Estimated by a model fitted to DFT

## monoclinic HfO2, Zr on Hf's site next to interstitial Co
ML-estimated HSE06 results
binding energy (positive if they attract) (Zr_Hf(0) + Co_i(+2) → Zr_Hf–Co_i(+2)): 0.01 eV

## silicon, complex of N in place of one Si atom and a Pd_Si substitution
ML-estimated HSE06 results
binding energy of the neutral pair: 1.55 eV

## alpha-Al2O3 in R-3c, Cu_Al-F_O complex
surrogate HSE06 results
energy released by the reaction Cu_Al(+1) + F_O(+1) → Cu_Al–F_O(+2): 0.07 eV

## 4H-carborundum, defect pair of calcium substituting for carbon and vanadium substituting for silicon
estimated hybrid DFT (HSE06) results
pair binding energy (positive means attraction) for Ca_C⁰ + vanadium_Si⁰ ⇌ (Ca_C–vanadium_Si)⁰: 1.83 eV